ML estimates for materials that may not exist (not calculations)

ML-r2SCAN+rVV10 with HSE06 band edges gives Al3Sc(111) on Li3PO4(010) (lithiophosphate structure) an electron barrier of 3.66 eV. ML-r2SCAN+rVV10 with HSE06 band edges predicts that Sn(100) on BaO(110) (rock salt structure) has an electron barrier of 0.42 eV.